Machine-learning estimates for real and hypothetical materials.

## Al dissolved in Pt at 600 K
ML-DFT (r2SCAN) results
grain-boundary segregation free energy ΔG_seg: 0.0 eV

## P dissolved in Rh at 550 K
ML-DFT (r2SCAN) results
grain-boundary segregation free energy ΔG_seg: -1.5 eV

## As dissolved in Ni at 400 K
ML-DFT (r2SCAN) results
grain-boundary segregation free energy ΔG_seg: -0.7 eV

## As dissolved in Co at 600 K
ML-DFT (r2SCAN) results
grain-boundary segregation free energy ΔG_seg: -0.6 eV

## Zr dissolved in Co at 550 K
ML-DFT (r2SCAN) results
grain-boundary segregation free energy ΔG_seg: -1.0 eV

## H dissolved in Cu at 550 K
ML-DFT (r2SCAN) results
grain-boundary segregation free energy ΔG_seg: -0.2 eV

## Br in Ir at 900 K
ML-DFT (r2SCAN) results
grain-boundary segregation free energy ΔG_seg: -1.7 eV

## Cr dissolved in Ta at 850 K
ML-DFT (r2SCAN) results
grain-boundary segregation free energy ΔG_seg: -0.6 eV

## Br dissolved in Al at 400 K
ML-DFT (r2SCAN) results
grain-boundary segregation free energy ΔG_seg: -1.7 eV

## Sr dissolved in Pt at 700 K
ML-DFT (r2SCAN) results
grain-boundary segregation free energy ΔG_seg: -1.5 eV

## V dissolved in Mo at 650 K
ML-DFT (r2SCAN) results
grain-boundary segregation free energy ΔG_seg: 0.0 eV

## Mg in Ta at 700 K
ML-DFT (r2SCAN) results
grain-boundary segregation free energy ΔG_seg: -0.6 eV

## Cl in Al at 850 K
ML-DFT (r2SCAN) results
grain-boundary segregation free energy ΔG_seg: -1.4 eV

## N dissolved in Al at 750 K
ML-DFT (r2SCAN) results
grain-boundary segregation free energy ΔG_seg: -0.3 eV

## Sc dissolved in Ti at 800 K
ML-DFT (r2SCAN) results
grain-boundary segregation free energy ΔG_seg: -0.1 eV

## Ta dissolved in Pd at 800 K
ML-DFT (r2SCAN) results
grain-boundary segregation free energy ΔG_seg: 0.0 eV

## H dissolved in Cu at 500 K
ML-DFT (r2SCAN) results
grain-boundary segregation free energy ΔG_seg: -0.2 eV

## Hg dissolved in Cu at 850 K
ML-DFT (r2SCAN) results
grain-boundary segregation free energy ΔG_seg: -0.5 eV

## Na dissolved in Ru at 650 K
ML-DFT (r2SCAN) results
grain-boundary segregation free energy ΔG_seg: -0.9 eV

## Sn in Ag at 700 K
ML-DFT (r2SCAN) results
grain-boundary segregation free energy ΔG_seg: -0.1 eV

## Cl dissolved in Al at 600 K
ML-DFT (r2SCAN) results
grain-boundary segregation free energy ΔG_seg: -1.4 eV

## Zr dissolved in Al at 900 K
ML-DFT (r2SCAN) results
grain-boundary segregation free energy ΔG_seg: -0.4 eV

## Ru dissolved in Ni at 450 K
ML-DFT (r2SCAN) results
grain-boundary segregation free energy ΔG_seg: -0.2 eV

## Mn dissolved in Ag at 750 K
ML-DFT (r2SCAN) results
grain-boundary segregation free energy ΔG_seg: 0.0 eV